ML-r2SCAN and r2SCAN+rVV10 gives NaLiCuP (P-4) a static dielectric constant of 14.8. ML-r2SCAN and r2SCAN+rVV10 predicts that Cs15MnSi3Sn3P14 (Fdd2) has a static dielectric constant of 10.6. ML-r2SCAN+U predicts that Na3Li2Cu3Hf4O12 (Cmcm) has a static dielectric constant of 14.9. ML-r2SCAN and r2SCAN+rVV10 gives Cs2PdI2F4 (P-1) a static dielectric constant of 8.3. ML-r2SCAN and r2SCAN+rVV10 gives NaTaOCl4 (P-1) a static dielectric constant of 8.2. ML-r2SCAN meta-GGA predicts that La2ReO5 (I4/m) has a static dielectric constant of 20.1. ML-r2SCAN meta-GGA gives AgGaTe2 (P2_1/m) a static dielectric constant of 14.6. ML-r2SCAN meta-GGA predicts that PbHf2O6 (C2/m) has a static dielectric constant of 21.0. ML-r2SCAN+rVV10 gives Bi2TeO2 (R3m) a static dielectric constant of 104. ML-r2SCAN meta-GGA predicts that Ga2AlP3 (I-4m2) has a static dielectric constant of 10.6. ML-HSEsol gives ZnAl4Te7 (C2) a static dielectric constant of 9.3. ML-r2SCAN meta-GGA predicts that Na10CaSn12 (I-43m) has a static dielectric constant of 18.3.